Machine-learning estimates, not calculations

We ran estimated HSE06 hybrid DFT on Lu on Hf's site next to Na on Hf's site in monoclinic HfO2 in P21/c and found that its pairing energy (energy cost of separating the pair) for Lu_Hf (q = -1) + Na_Hf (q = -1) → (Lu_Hf–Na_Hf) (q = -2) is 0.16 eV. When Ti on Ga's site next to interstitial K in wurtzite GaN in P63mc is calculated with surrogate HSE06 hybrid DFT (remark: shallow levels aren't counted), the charge-state transition level (2+/+) referenced to the VBM is 2.31 eV. When a Mn-for-Si substitution neighboring a Fe-for-Si substitution (Mn_Si–Fe_Si) in β-silicon nitride in No. 176 is calculated with estimated HSE06 hybrid DFT, the pairing energy (energy cost of separating the pair) for Fe_Si (q = -2) + Mn_Si (q = -2) → (Fe_Si–Mn_Si) (q = -4) is -1.68 eV. When an interstitial Ni atom neighboring antisite Ga on the P sublattice (Ni_i–Ga_P) in 3C-gallium phosphide is calculated with ML-HSE06 hybrid DFT, the pairing energy (energy cost of separating the pair) for Ga_P (q = -2) + Ni_i (q = 0) → (Ga_P–Ni_i) (q = -2) is 0.47 eV. When a P-for-N substitution neighboring a Ge-for-Al substitution (P_N–Ge_Al) in wurtzite aluminum nitride in No. 186 is calculated with estimated HSE06 hybrid DFT, the pairing energy (energy cost of separating the pair) for Ge_Al (q = +1) + P_N (q = +1) → (Ge_Al–P_N) (q = +2) is -0.26 eV. When an interstitial vanadium atom neighboring a Se-for-O substitution in zircon-type hafnium silicate is calculated with ML-estimated HSE06 hybrid DFT, the pairing energy (energy cost of separating the pair) for neutral pair from neutral constituents is 0.7 eV. When an interstitial K atom neighboring an interstitial F atom (K_i–F_i) in alpha-quartz silica in No. 154 is calculated with ML-predicted HSE06 hybrid DFT (remark: shallow levels aren't counted), the charge-state transition level (0/2-) referenced to the VBM is 7.41 eV. We ran estimated HSE06 hybrid DFT on an interstitial vanadium atom neighboring an interstitial Be atom in 4H-silicon carbide in No. 186 and found that its pairing energy (energy cost of separating the pair) for Be_i (q = 0) + vanadium_i (q = 0) → (Be_i–vanadium_i) (q = 0) is 1.33 eV.